{"formula": "orthorhombic TlIrPd", "sg": "Pmmn", "xc": "ML-DFT (r2SCAN)", "smallest principal value of unscreened ħω_p [eV]": 2.43}
{"formula": "trigonal Cs4Ca4NiF15", "sg": "P-3m1", "xc": "ML-r²SCAN shifted to the HSE06 gap", "predicted energy difference ΔE (absorption onset minus band gap) [eV]": 0.438}
{"formula": "orthorhombic Cs3PO4 (cesium phosphate)", "sg": "Pnma", "xc": "ML-r²SCAN+rVV10 and r²SCAN", "IR intensity of the most intense mode [km/mol]": 969}
{"formula": "monoclinic Ce2Ti2N3", "sg": "C2/m", "xc": "ML-DFT (r2SCAN)", "spectral reflectance R(λ) at 550 nm [%]": 48.7}
{"formula": "orthorhombic TiNbP2O8", "sg": "Cmmm", "xc": "ML-r²SCAN+U shifted to the HSE06 gap", "absorption threshold for vertical transitions at α = 1 μm⁻¹ [eV]": 2.21}
{"formula": "hexagonal Zr5Mg", "sg": "P6mm", "xc": "ML-DFT (r2SCAN)", "avg. Im ε_inter for λ from 800 to 2500 nm": 56.5}
{"formula": "hexagonal CaNi2Pt3", "sg": "P6/mmm", "xc": "ML-DFT (r2SCAN)", "solar absorptivity of the opaque material [%]": 32.3}
{"formula": "orthorhombic V3Cr2Ru3", "sg": "Immm", "xc": "ML-DFT (r2SCAN)", "ε′(633 nm)": 8.7}
{"formula": "Ag(110) (Fm-3m) on top of CaCrO4(101) (I41/amd)", "xc": "ML-r²SCAN+rVV10 with HSE06 band edges", "remark": "this method failed a lab check", "EF − Ev at the interface [eV]": 3.24}
{"formula": "cubic RhCoFeBi", "sg": "F-43m", "xc": "ML-DFT (r2SCAN)", "volume dependence of the magnetic moment, ∂ln m/∂ln V": 0.48}
{"formula": "Ti6Fe6Co3Sn2Os3", "sg": "P4mm", "xc": "ML-DFT (r2SCAN)", "E(lowest non-FM order) − E(FM) [meV per magnetic atom]": -2}
{"formula": "Ca2RbOsTi6", "sg": "P-1", "xc": "ML-r²SCAN+U", "largest local moment [μ_B]": 0.59}